Estimated by a model fitted to DFT

P63/mmc C(0001) on F-43m GaSb(111)A by ML-r2SCAN+rVV10 (remark: this method failed a lab check: work of separation) => ideal work of separation (W$_{sep}$) 0.27 J/m²
cubic copper niobium sulfide (110)/orthorhombic AlGaN$_2$(100) [wurtzite (11-20)] by ML-r2SCAN+rVV10 => ideal work of separation (W$_{sep}$) 0.95 J/m²
orthorhombic AlInN$_2$(010) [wurtzite (10-10)]/monoclinic niobium pentoxide (100) by ML-r2SCAN+rVV10 => ideal work of separation (W$_{sep}$) 1.19 J/m²
CsCl-type VTc(110)/tetragonal barium titanate (100) by ML-r2SCAN+rVV10 (remark: this method failed a lab check: work of separation) => ideal work of separation (W$_{sep}$) 2.53 J/m²